| crystal | method | remark | hole barrier from the first layer into the second [eV] |
|---|---|---|---|
| AlGaSb (Al content 87.5%)/GaAs, (001) orientation, at the in-plane lattice constant of GaSb | ML-HSE06+SOC | this method failed a lab check | -0.11 |
| Al0.375Ga0.625As0.5625Sb0.4375/Hg0.5Cd0.5S0.625Se0.375 on GaSb(001) | ML-HSE06+SOC | this method failed a lab check | 0.91 |
| Al0.375Ga0.625P/In0.5625Al0.1875Ga0.25As on Al0.375Ga0.625P(001) | ML-HSE06+SOC | this method failed a lab check | -0.99 |
| Cd0.0625Zn0.9375O/In0.1875Al0.5Ga0.3125N on ZnO(0001) | ML-HSE06+SOC | this method failed a lab check | 0.24 |
| Si/V0.125Ge0.875, (001) orientation, at the in-plane lattice constant of GaAs | ML-HSE06+SOC | this method failed a lab check | -0.54 |
| Al0.0625Ga0.9375As0.5Sb0.5/ZnMgSe (Zn content 87.5%), (001) orientation, at the in-plane lattice constant of InP | ML-HSE06+SOC | this method failed a lab check | 1.27 |
| Si/GeSn (Sn content 9.375%), (001) orientation, at the in-plane lattice constant of InP | ML-HSE06+SOC | this method failed a lab check | -0.53 |
| Zn0.8125Cd0.1875S0.25Se0.75/SiGe (Ge content 93.75%), (001) orientation, at the in-plane lattice constant of Si | ML-HSE06+SOC | this method failed a lab check | -1.53 |
| InN/In0.3125Al0.3125Ga0.375N, (0001) orientation, at the in-plane lattice constant of GaN | ML-HSE06+SOC | this method failed a lab check | 0.69 |
| In0.5Al0.5As0.5625Sb0.4375/AlGaAs (Al content 87.5%), (110) orientation, at the in-plane lattice constant of AlAs0.0625P0.9375 | ML-HSE06+SOC | this method failed a lab check | 1.15 |
| CdMgSe (Cd content 18.75%)/Hg0.1875Cd0.8125S0.6875Se0.3125, (001) orientation, at the in-plane lattice constant of AlSb | ML-HSE06+SOC | this method failed a lab check | -0.42 |
| GaAsP (P content 6.25%)/In0.1875Al0.8125As0.8125P0.1875, (001) orientation, at the in-plane lattice constant of InP | ML-HSE06+SOC | this method failed a lab check | 0.54 |
| Mg0.1875Zn0.8125O/Al0.5625Ga0.4375N on GaN(10−10) | ML-HSE06+SOC | this method failed a lab check | 0.25 |
| In0.125Al0.75Ga0.125N/AlGaN (Al content 56.25%), (0001) orientation, at the in-plane lattice constant of ZnO | ML-HSE06+SOC | this method failed a lab check | -0.09 |
| In0.875Ga0.125As0.625P0.375/GaAs0.4375P0.5625 on InP(001) | ML-HSE06+SOC | this method failed a lab check | -0.12 |
| In0.75Al0.1875Ga0.0625As0.75Sb0.25/AlSb on InP(001) | ML-HSE06+SOC | this method failed a lab check | -0.14 |